Estimates for ideal, clean interfaces

{"compound": "Pm-3m LaSn3(110) on Pm-3m ScPt3(100)", "method": "estimated r²SCAN+rVV10", "W_sep [J/m²]": 3.1}
{"compound": "Ir(001) on Ta-terminated TaN(0001) (ε-TaN structure)", "method": "estimated r²SCAN+rVV10", "remark": "this method has passed no lab check, and failed one on pairs that react", "W_sep [J/m²]": 7.17}